Crystal & Space group & Case & Method & Remark & Result \\
\hline
Hf-Pd-Pt compound Hf$_2$Pd$_7$Pt$_6$ & P6$_3$/mcm & - & ML-LDA & - & estimated bandgap 0.0 eV \\
TiAl2 on In2AsP(001) & - & - & ML-r2SCAN & - & interfacial energy 0.7 J/m2 \\
P6/mmm TaB2(10-12) on F-43m AlP(110) & - & - & ML-r2SCAN+rVV10 with HSE06 band edges & this method failed a lab check & n-type SBH 0.7 eV \\
barium thorium iron oxide (Ba$_3$ThFeO$_6$) & R$\bar{3}$c & - & ML-HSE06 & - & optical permittivity ε$_{opt}$ 4.1 \\
hexagonal DyRh3B2 & P6/mmm & (0001) surface & ML-r2SCAN & - & workfunction 3.5 eV \\
SrSn$_{0.75}$Ge$_{0.25}$O$_3$/La$_{0.5}$Bi$_{0.5}$AlO$_3$, pseudomorphic on LaScO$_3$(001) & - & - & an ML model of a dielectric-dependent hybrid with spin–orbit coupling & this method failed a lab check & hole barrier from SrSn$_{0.75}$Ge$_{0.25}$O$_3$ into La$_{0.5}$Bi$_{0.5}$AlO$_3$ -0.6 eV \\
ZrO$_2$-La$_2$O$_3$-Al$_2$O$_3$ glass (24.6 mol% La$_2$O$_3$ and 20.3 mol% Al$_2$O$_3$, balance ZrO$_2$) & - & - & ML-r2SCAN & a learned potential made the glass & DC dielectric constant 20 \\
rhombohedral SrNiF$_6$(10$\bar{1}$0) deposited on ZrSi2-type HfGe$_2$(010) & - & - & ML-r2SCAN+rVV10 & this method failed a lab check & work of separation 3.9 J/m2 \\
Ti(0001)/Mn5Si3-type Ti$_5$Si$_3$(10$\bar{1}$0) interface & - & - & ML-r2SCAN+rVV10 & this method failed a lab check & work of separation 4.3 J/m2 \\
Na$_3$Y$_2$Np$_2$ScTe$_9$ & C2/m & - & ML-r2SCAN and r2SCAN+rVV10 & - & low-frequency dielectric constant 16 \\
TbMn$_3$Nb$_5$Si$_3$Ir & I4mm & - & ML-PBEsol & - & B$_0$ 190 GPa \\
tetragonal HfO$_2$(101) deposited on tetragonal CuGaS$_2$(101) & - & - & ML-r2SCAN+rVV10 & this method failed a lab check & work of separation 0.9 J/m2 \\
LuCu3O3 & Im-3 & - & ML-r2SCAN & - & low-frequency dielectric constant 14 \\
lithium lutetium fluoride (LiLuF$_4$) & P$\bar{4}$2c & (116) slab & ML-r2SCAN & - & VBM depth below vacuum 8.7 eV \\
tetragonal SnO$_2$(100)/orthorhombic KNbO$_3$(010) heterostructure & - & - & ML-r2SCAN+rVV10 with HSE06 band edges & - & hole barrier from SnO$_2$ into KNbO$_3$ -0.2 eV \\
Ti$_3$Cu$_4$/InP(100) metal-semiconductor junction & - & - & ML-r2SCAN & - & interfacial energy -0.8 J/m2 \\
rock-salt KI(100)/tetragonal Ga$_2$AsP(112) [zincblende (110)] heterostructure, coincidence cell 3 & - & - & ML-r2SCAN+rVV10 with HSE06 band edges & - & hole barrier from KI into Ga$_2$AsP -1.3 eV \\
PbTiO$_3$/Ca$_{0.5}$Pb$_{0.5}$Sn$_{0.5}$Ti$_{0.5}$O$_3$, pseudomorphic on La$_{0.5}$Bi$_{0.5}$Ga$_{0.75}$Sc$_{0.25}$O$_3$(001) & - & - & an ML model of a dielectric-dependent hybrid with spin–orbit coupling & this method failed a lab check & electron barrier from PbTiO$_3$ into Ca$_{0.5}$Pb$_{0.5}$Sn$_{0.5}$Ti$_{0.5}$O$_3$ 1.1 eV \\
ZrNb$_{21}$In$_2$B$_{42}$W$_{14}$ & Pmm2 & - & ML-r2SCAN & - & estimated bandgap 0.0 eV \\
bismuth magnesium platinum selenide (Bi$_2$MgPtSe$_6$) & P2$_1$/c & (120) slab & ML-r2SCAN & - & VBM depth below vacuum 5.3 eV \\
Mg3Au4In & P4/mmm & - & ML-r2SCAN & - & E$_f$ -0.5 eV/atom \\
Bi(0001)/fluorite-type CaF$_2$(111) interface & - & - & ML-r2SCAN+rVV10 & this method failed a lab check & work of separation 0.2 J/m2 \\
InAlAs (12.5% In)/In$_{0.5}$Al$_{0.25}$Ga$_{0.25}$As$_{0.3125}$P$_{0.6875}$, pseudomorphic on GaAs(001) & - & - & ML-HSE06 with spin–orbit coupling & this method failed a lab check & hole barrier from In$_{0.125}$Al$_{0.875}$As into In$_{0.5}$Al$_{0.25}$Ga$_{0.25}$As$_{0.3125}$P$_{0.6875}$ 0.0 eV \\
In$_{0.8125}$Al$_{0.1875}$As$_{0.875}$Sb$_{0.125}$/In$_{0.0625}$Al$_{0.9375}$As$_{0.125}$Sb$_{0.875}$, pseudomorphic on GaSb(001) & - & - & ML-HSE06 with spin–orbit coupling & this method failed a lab check & electron barrier from In$_{0.8125}$Al$_{0.1875}$As$_{0.875}$Sb$_{0.125}$ into In$_{0.0625}$Al$_{0.9375}$As$_{0.125}$Sb$_{0.875}$ 1.2 eV \\
Cu$_3$SeS$_3$Br & R3m & - & ML-r2SCAN & - & low-frequency dielectric constant 10 \\
(0001)-oriented Sb$_4$InSe$_7$ surface & P$\bar{3}$m1 & - & ML-r2SCAN & - & E$_{ads}$(H) from r2SCAN 0.6 eV \\
magnesium ruthenium oxide (Mg$_4$RuO$_6$) & R$\bar{3}$c & - & ML-PBEsol+U & - & low-frequency dielectric constant 15 \\
Ba2ZnAl7 & P-4m2 & - & ML-r2SCAN & - & B$_0$ 54 GPa \\
Se$_{79}$Si$_8$As$_7$Sb$_6$ glass & - & - & an ML model of a learned potential & - & density ρ 4.1 g/cm^3 \\
Zr/AlSb(110) metal-semiconductor junction & - & - & ML-r2SCAN & - & interfacial energy -0.3 J/m2 \\
CaY$_8$HgRu$_2$Rh$_4$ & P4mm & - & ML-r2SCAN & - & bare plasma frequency ω$_{pl}$ 3.6 eV \\
β-Lu0.25Ga1.75O3/β-Al1.25Ga0.75O3 on β-In0.25Ga1.75O3(010) & - & - & an ML model of a dielectric-dependent hybrid with spin–orbit coupling & this method failed a lab check & electron barrier from β-Lu$_{0.25}$Ga$_{1.75}$O$_3$ into β-Al$_{1.25}$Ga$_{0.75}$O$_3$ 1.1 eV \\